Approximate values from a learned model for known or invented materials (not first-principles results)

Task: estimate the ML-HSE06 with spin–orbit coupling result for the In0.75Ga0.25As0.9375Sb0.0625–InGaAs (In fraction 0.5) heterointerface (substrate: In0.625Al0.375As(001)) (remark: this method failed a lab check).
Answer: barrier height for holes going from In0.75Ga0.25As0.9375Sb0.0625 to In0.5Ga0.5As 0.10 eV

Q: What does ML-HSE06 with spin–orbit coupling give for the In0.1875Ga0.8125P0.5Sb0.5–AlGaSb (Al fraction 0.9375) heterointerface (substrate: InAs(001)) (remark: this method failed a lab check)?
A: The barrier height for holes going from In0.1875Ga0.8125P0.5Sb0.5 to Al0.9375Ga0.0625Sb is 0.16 eV.

Q: What does ML-HSE06 with spin–orbit coupling give for the SiGe (Ge fraction 0.21875)–SiGe (Ge fraction 0.1875) heterointerface (substrate: Si0.71875Ge0.28125(001)) (remark: this method failed a lab check)?
A: The barrier height for holes going from Si0.78125Ge0.21875 to Si0.8125Ge0.1875 is 0.02 eV.

Task: estimate the ML-HSE06 with spin–orbit coupling result for Zn0.375Mg0.625Te0.0625Se0.9375/In0.4375Al0.5625As on In0.0625Ga0.9375P(001) (remark: this method failed a lab check).
Answer: barrier height for holes going from Zn0.375Mg0.625Te0.0625Se0.9375 to In0.4375Al0.5625As -1.08 eV

Task: estimate the ML-HSE06 with spin–orbit coupling result for the In0.625Al0.3125Ga0.0625Sb–InAlSb (In fraction 0.6875) heterointerface (substrate: La0.5625Ga0.4375Sb(001)) (remark: this method failed a lab check).
Answer: barrier height for holes going from In0.625Al0.3125Ga0.0625Sb to In0.6875Al0.3125Sb -0.02 eV

Q: What does ML-HSE06 with spin–orbit coupling give for the InAs–AlP heterointerface (substrate: InP(001)) (remark: this method failed a lab check)?
A: The barrier height for holes going from InAs to AlP is 0.76 eV.

Task: estimate the ML-HSE06 with spin–orbit coupling result for GaP/AlAs0.625P0.375 on In0.125Al0.875As(001) (remark: this method failed a lab check).
Answer: barrier height for holes going from GaP to AlAs0.625P0.375 0.42 eV

Q: What does ML-HSE06 with spin–orbit coupling give for the GaP–AlGaAs (Al fraction 0.75) heterointerface (substrate: GaP0.625Sb0.375(001)) (remark: this method failed a lab check)?
A: The barrier height for holes going from GaP to Al0.75Ga0.25As is 0.18 eV.

Q: What does ML-HSE06 with spin–orbit coupling give for the AlGaAs (Al fraction 0.75)–InAlP (In fraction 0.6875) heterointerface (substrate: GaAs(001)) (remark: this method failed a lab check)?
A: The barrier height for holes going from Al0.75Ga0.25As to In0.6875Al0.3125P is 0.16 eV.

Q: What does ML-HSE06 with spin–orbit coupling give for the SiGe (Ge fraction 0.375)–Si0.4375Ge0.4375Sn0.125 heterointerface (substrate: Ge(001)) (remark: this method failed a lab check)?
A: The barrier height for holes going from Si0.625Ge0.375 to Si0.4375Ge0.4375Sn0.125 is -0.17 eV.

Task: estimate the ML-HSE06 with spin–orbit coupling result for In0.8125Ga0.1875As0.5625P0.4375/InAs0.6875P0.3125 on In0.375Al0.625As(001) (remark: this method failed a lab check).
Answer: barrier height for holes going from In0.8125Ga0.1875As0.5625P0.4375 to InAs0.6875P0.3125 -0.14 eV

Task: estimate the ML-HSE06 with spin–orbit coupling result for the CdTe–CdMgTe (Cd fraction 0.9375) heterointerface (substrate: InSb(110)) (remark: this method failed a lab check).
Answer: barrier height for holes going from CdTe to Cd0.9375Mg0.0625Te 0.04 eV

Task: estimate the ML-HSE06 with spin–orbit coupling result for the AlAsSb (Sb fraction 0.1875)–In0.625Ga0.375As0.0625P0.9375 heterointerface (substrate: In0.375Al0.625As(001)) (remark: this method failed a lab check).
Answer: barrier height for holes going from AlAs0.8125Sb0.1875 to In0.625Ga0.375As0.0625P0.9375 0.10 eV

Task: estimate the ML-HSE06 with spin–orbit coupling result for the In0.0625Al0.75Ga0.1875Sb–MgSSe (Se fraction 0.75) heterointerface (substrate: InP(001)) (remark: this method failed a lab check).
Answer: barrier height for holes going from In0.0625Al0.75Ga0.1875Sb to MgS0.25Se0.75 2.54 eV

Q: What does ML-HSE06 with spin–orbit coupling give for the AlPSb (Sb fraction 0.875)–Zn0.25Cd0.1875Mg0.5625S0.375Se0.625 heterointerface (substrate: In0.75Al0.25As(001)) (remark: this method failed a lab check)?
A: The barrier height for holes going from AlP0.125Sb0.875 to Zn0.25Cd0.1875Mg0.5625S0.375Se0.625 is 1.78 eV.

Q: What does ML-HSE06 with spin–orbit coupling give for In0.9375Ga0.0625As/In0.1875Al0.8125As0.9375Sb0.0625 on InAs(110) (remark: this method failed a lab check)?
A: The barrier height for holes going from In0.9375Ga0.0625As to In0.1875Al0.8125As0.9375Sb0.0625 is 0.09 eV.

Q: What does ML-HSE06 with spin–orbit coupling give for the In0.125Al0.0625Ga0.8125As–InGaAs (In fraction 0.625) heterointerface (substrate: InAs0.125P0.875(001)) (remark: this method failed a lab check)?
A: The barrier height for holes going from In0.125Al0.0625Ga0.8125As to In0.625Ga0.375As is 0.10 eV.

Q: What does ML-HSE06 with spin–orbit coupling give for the ZnMgSe (Zn fraction 0.375)–In0.8125Al0.0625Ga0.125P heterointerface (substrate: InP(001)) (remark: this method failed a lab check)?
A: The barrier height for holes going from Zn0.375Mg0.625Se to In0.8125Al0.0625Ga0.125P is -0.96 eV.

Q: What does ML-HSE06 with spin–orbit coupling give for In0.625Al0.375As0.3125P0.6875/CdSe on GaSb(001) (remark: this method failed a lab check)?
A: The barrier height for holes going from In0.625Al0.375As0.3125P0.6875 to CdSe is 0.57 eV.

Q: What does ML-HSE06 with spin–orbit coupling give for the InAsSb (Sb fraction 0.25)–CdMgSe (Cd fraction 0.5625) heterointerface (substrate: InP(001)) (remark: this method failed a lab check)?
A: The barrier height for holes going from InAs0.75Sb0.25 to Cd0.5625Mg0.4375Se is 1.61 eV.

Q: What does ML-HSE06 with spin–orbit coupling give for the Mg0.125Cd0.25Zn0.625O–GaN heterointerface (substrate: Mg0.3125Zn0.6875O(0001)) (remark: this method failed a lab check)?
A: The barrier height for holes going from Mg0.125Cd0.25Zn0.625O to GaN is 0.04 eV.

Q: What does ML-HSE06 with spin–orbit coupling give for Zn0.9375Cd0.0625S0.375Te0.625/In0.5625Al0.4375P on In0.375Al0.625As(001) (remark: this method failed a lab check)?
A: The barrier height for holes going from Zn0.9375Cd0.0625S0.375Te0.625 to In0.5625Al0.4375P is 0.34 eV.

Q: What does ML-HSE06 with spin–orbit coupling give for the In0.25Al0.75As0.375Sb0.625–Al0.5Ga0.5As0.5Sb0.5 heterointerface (substrate: InP(001)) (remark: this method failed a lab check)?
A: The barrier height for holes going from In0.25Al0.75As0.375Sb0.625 to Al0.5Ga0.5As0.5Sb0.5 is 0.15 eV.

Task: estimate the ML-HSE06 with spin–orbit coupling result for the Zn0.25Mg0.75S0.9375Se0.0625–InAlP (In fraction 0.3125) heterointerface (substrate: AlAs(001)) (remark: this method failed a lab check).
Answer: barrier height for holes going from Zn0.25Mg0.75S0.9375Se0.0625 to In0.3125Al0.6875P -1.45 eV

Task: estimate the ML-HSE06 with spin–orbit coupling result for the InGaAs (In fraction 0.875)–CdMgSe (Cd fraction 0.4375) heterointerface (substrate: InP(001)) (remark: this method failed a lab check).
Answer: barrier height for holes going from In0.875Ga0.125As to Cd0.4375Mg0.5625Se 1.36 eV

Task: estimate the ML-HSE06 with spin–orbit coupling result for the InGaAs (In fraction 0.625)–InAsP (P fraction 0.3125) heterointerface (substrate: Zn0.875Cd0.125Te(001)) (remark: this method failed a lab check).
Answer: barrier height for holes going from In0.625Ga0.375As to InAs0.6875P0.3125 0.19 eV

Q: What does ML-HSE06 with spin–orbit coupling give for the ZnCdSe (Zn fraction 0.25)–InGaAs (In fraction 0.375) heterointerface (substrate: GaAs(001)) (remark: this method failed a lab check)?
A: The barrier height for holes going from Zn0.25Cd0.75Se to In0.375Ga0.625As is -0.79 eV.

Q: What does ML-HSE06 with spin–orbit coupling give for Si0.0625Ge0.9375/Si0.34375Ge0.65625 on Si0.75Ge0.25(001) (remark: this method failed a lab check)?
A: The barrier height for holes going from Si0.0625Ge0.9375 to Si0.34375Ge0.65625 is 0.30 eV.

Task: estimate the ML-HSE06 with spin–orbit coupling result for the CdSe–HgMgSe (Hg fraction 0.375) heterointerface (substrate: InAs(110)) (remark: this method failed a lab check).
Answer: barrier height for holes going from CdSe to Hg0.375Mg0.625Se 0.15 eV

Q: What does ML-HSE06 with spin–orbit coupling give for the InAlN (In fraction 0.3125)–InAlN (In fraction 0.25) heterointerface (substrate: In0.0625Ga0.9375N(0001)) (remark: this method failed a lab check)?
A: The barrier height for holes going from In0.3125Al0.6875N to In0.25Al0.75N is 0.13 eV.

Task: estimate the ML-HSE06 with spin–orbit coupling result for In0.375Ga0.625As/Al0.0625Ga0.9375As on In0.6875Ga0.3125P(001) (remark: this method failed a lab check).
Answer: barrier height for holes going from In0.375Ga0.625As to Al0.0625Ga0.9375As 0.05 eV

Q: What does ML-HSE06 with spin–orbit coupling give for the ZnTe–GaSbP (P fraction 0.5625) heterointerface (substrate: GaSb(110)) (remark: this method failed a lab check)?
A: The barrier height for holes going from ZnTe to GaSb0.4375P0.5625 is -0.48 eV.